GaAs/In0.25Ga0.75As0.8125P0.1875 on GaAs0.375P0.625(001)
functional: ML-HSE06 + spin-orbit coupling
remark: this method failed a lab check
valence-band offset (first layer minus the second layer): 0.00 eV

(010) orthorhombic PtMnO2 surface (Pna21)
functional: ML-r2SCAN meta-GGA
surface energy γ: 0.95 J/m^2

SrHfN2 (P21/c), (100) surface, from the bulk band edges
functional: ML-r2SCAN meta-GGA
ionization potential: 2.57 eV

monoclinic Ba7Sr14Cr7MoO45 (C2/c)
functional: ML-r2SCAN meta-GGA
remark: without LO-TO splitting
maximum zone-center phonon frequency (no LO-TO splitting): 912 cm-1